Surrogate-model predictions

At the ML-HSE06 level, the Te_O-V_In complex in crystalline InGaZnO4, with Ga and Zn ordered in rows shows a complex binding energy, Te_O(0) + v_In(0) → Te_O–v_In(0) of 4.42 eV.
At the ML-estimated HSE06 level, Sc in place of one Zr atom beside a Be atom occupying a Zr site in monoclinic ZrO2 in P21/c shows an equilibrium binding energy at the conduction band's bottom of -0.19 eV.